A fitted model's guesses for possibly hypothetical materials:

formula	symmetry	system	functional	surface energy γ [J/m²]
cubic InIr4Te8	F-43m	(1 1 1) facet	ML-r2SCAN+rVV10	0.63
orthorhombic Cu3Ag	Pmmn	(0 2 1) facet	ML-r2SCAN meta-GGA	1.28